* SiScON glass (30.3 at.% Si, 5.8 at.% Sc, 53 at.% O and 10.9 at.% N): ML-DFT (r2SCAN) (remark: a learned potential made the glass) energy of formation (E$_{form}$) -2.65 eV per atom